Machine-learning estimates, not calculations

Compound	Theory	Remark	Work of separation W$_{sep}$ [J/m²]
Pm-3m MgAu(110) on Pm-3m NbRh3(110)	estimated r2SCAN+rVV10	-	3.07
orthorhombic NbB (111) grown on tetragonal SnO$_2$ (110)	estimated r2SCAN+rVV10	this method failed a lab check: work of separation	2.34
fcc Co (111) grown on rhombohedral ZnTiO$_3$ (0001)	estimated r2SCAN+rVV10	this method failed a lab check: work of separation	1.04
hexagonal NiSb (0001) grown on tetragonal PaAs$_2$ (001)	estimated r2SCAN+rVV10	-	2.26
cubic Ni$_3$Ge (110) grown on monoclinic HfTe$_3$ (001)	estimated r2SCAN+rVV10	-	2.01
Zr (0001)/tugarinovite-type MoO$_2$ (100)	estimated r2SCAN+rVV10	this method has passed no lab check, and failed one on pairs that react	3.74
orthorhombic Pd$_3$S (001) grown on TiSi$_2$ (001) (Fddd)	estimated r2SCAN+rVV10	-	3.16
P-3m1 Ag2F(10-10) on P42/mnm TaO2(100)	estimated r2SCAN+rVV10	-	1.41